# Properties predicted by machine learning for known or invented materials

When C<sub>O</sub> in hafnium zirconate (Cmmm) is calculated with ML-r2SCAN with HSE06 band edges (remark: further charges may be stable), the transition level above valence band (0/-1) is 2.7 eV.